Predictions of a model fitted to DFT for possibly hypothetical materials

We ran ML-r2SCAN with hybrid band edges on a film of BaO on 4H-SiC (remark: a learned potential made the glass; this method failed a lab check) and found that its conduction band offset (CBO, the insulator relative to the semiconductor) is -0.56 eV.
When the (110) surface of SrMg4Sn2 (P42/mnm) is calculated with ML-r2SCAN+rVV10, the work function Φ is 3.26 eV.